compound & symmetry & system & theory & remark & result \\
\hline
Nd2O2(RuO3) & Cmcm & (110) surface & ML-r2SCAN+rVV10 & 4f levels left out & VBM depth below vacuum 4.03 eV \\
Ni3GeO5 & P21 & - & ML-r²SCAN & - & isotopically pure average lattice thermal conductivity at 300 K (r2SCAN, BTE) 11.2 W m⁻¹ K⁻¹ \\
trigonal Mg5Au6Sn & P-3m1 & (01-14) slab & ML-r²SCAN & - & work function 4.17 eV \\
orthorhombic magnesium tetraboride (MgB4) & Pnma & - & ML-r2SCAN+rVV10, quasi-harmonic to first order & - & mean linear thermal expansion coefficient at 300 K from r2SCAN 5.9 10⁻⁶/K \\
Ge31.3Mg3.1O65.6 glass & - & - & ML-r²SCAN & a learned potential made the glass & ΔEf -2.15 eV/atom \\
Si0.875Ge0.125/Zn0.5625Cd0.4375S0.6875Se0.3125 on Si(001) & - & - & ML-HSE06 + SOC & this method failed a lab check & conduction band lineup (second layer measured from the first layer) -0.03 eV \\
P63/mmc PdTe(10-10) on Pm-3m CsPbBr3(100) & - & - & ML-r2SCAN+rVV10 & this method failed a lab check & work per unit area to separate the interface into two free surfaces 0.30 J m-2 \\
InSBr & Pmmn & - & ML-r2SCAN+rVV10 & - & mh* 1.03 m0 \\
tetragonal Cs2KIrCl6 & I4/mmm & - & ML-HSE06 & - & predicted E_gap 3.36 eV \\
Zr9Cu2P4 & P4/mbm & (111) surface & ML-r²SCAN & - & specific surface energy 1.91 J m-2 \\
amorphous Ge23Te71Se6 & - & - & ML-r2SCAN+D3 & a learned potential made the glass & ΔEf 0.06 eV/atom \\
monoclinic Rb3BAs2 & C2/c & (110) slab, from the bulk band edges & ML-HSE06 & - & VBM depth below vacuum 3.19 eV \\
Gd3Si5/ZnS (001) Schottky contact & - & - & ML-r²SCAN & - & interfacial energy γ -0.63 J m-2 \\
La7Al16Re14SiC8 & Cmm2 & - & ML-r²SCAN & - & enthalpy of formation -0.42 eV/atom \\
hexagonal lanthanum (La) & P6/mmm & P as a dilute alloying solute & ML-r²SCAN & - & ΔH_sol (elemental solute reference) -2.35 eV \\
hexagonal Sc4GaSiC2 & P-6m2 & (11-216) slab & ML-PBEsol & - & specific surface energy 1.45 J m-2 \\
cubic RbMnF3 (111)/cubic InSb (111)A interface & - & - & ML-r2SCAN+rVV10 with HSE06 band edges & - & valence band lineup (film measured from the substrate) -2.72 eV \\
tetragonal Sc4Ru5In & P4/mmm & (101) slab & ML-r²SCAN & - & work function 3.83 eV \\
tetragonal Cu15TaNb4S20 & P-42m & Mo substituting for Nb (MoNb) & an ML model of the study of a defect (r2SCAN, against HSE06's band edges) & further charges may be stable & formation energy of the defect with the Fermi level at mid-gap, under growth conditions that favour it 0.22 eV \\
triclinic ZrCu4Sn3Te2Se6 & P1 & (-111) slab & ML-r²SCAN & - & VBM depth below vacuum 4.96 eV \\
monoclinic CuAu2InO6 & C2/c & - & ML-HSE06 & - & electronic dielectric constant 6.68 \\
rhombohedral Ba2ZnC & R-3 & - & ML-r²SCAN & - & predicted E_gap 0.00 eV \\
trigonal NiSe2O6F2 & P-3 & 300 K & ML-r2SCAN+U+rVV10 & - & κ_lat without phonon-isotope scattering 2.78 W m⁻¹ K⁻¹ \\
trigonal Ti3Cu3Sb4 & P-3m1 & (01-11) slab & ML-RPBE & - & specific surface energy 0.50 J m-2 \\
largely disordered Hf3Ru electrode on a-SiO2 & - & - & ML-r²SCAN & a learned potential made the glass & work of separation W_sep without relaxation 3.45 J m-2 \\
PtGa2/6H-SiC (0001) Schottky contact & - & - & ML-r2SCAN with HSE06 band edges & this method failed a lab check & electron Schottky barrier 1.38 eV \\
CdIn2GeN4 & Pmn21 & - & ML-HSE06 & - & predicted E_gap 1.37 eV \\
crystalline Ni3Al electrode on a-ZrO2, interfacial oxygen 7 nm⁻² & - & - & ML-r²SCAN & a learned potential made the glass & work of separation W_sep without relaxation 3.67 J m-2 \\
GaSb/Al0.375Ga0.625Sb on InAs(001) & - & - & ML-HSE06 + SOC & this method failed a lab check & conduction band lineup (second layer measured from the first layer) 0.30 eV \\
AlSb/In0.5625Al0.4375As0.3125P0.6875 on GaAs0.8125Sb0.1875(001) & - & - & ML-HSE06 + SOC & this method failed a lab check & conduction band lineup (second layer measured from the first layer) 0.15 eV \\
tetragonal Sr3Ti2O7 (001)/rhombohedral GaBO3 (10-14) interface & - & - & ML-r2SCAN+rVV10 with HSE06 band edges & - & valence band lineup (film measured from the substrate) 2.68 eV \\
bcc Mo (110) grown on C15 HfMo2 (111), lattice match 3 & - & - & ML-r2SCAN+rVV10 & this method failed a lab check & work per unit area to separate the interface into two free surfaces 5.69 J m-2 \\